Calculated results with some random noise added

α-Al2O3 [R-3c], C on Al's site next to Y on Al's site by approximate HSE06 => binding energy of the complex (positive means attraction) for C_Al[0] + Y_Al[0] -> (C_Al-Y_Al)[0] 0.47 eV